Estimated by a model fitted to DFT

crystal	case	functional	migration barrier [eV]
4H-SiC	vacancy-assisted diffusion of substitutional scandium on carbon sites, singly positive	ML-r2SCAN	5.89
monoclinic ZrO2	Ge_i diffusion, doubly positive	ML-r2SCAN	2.91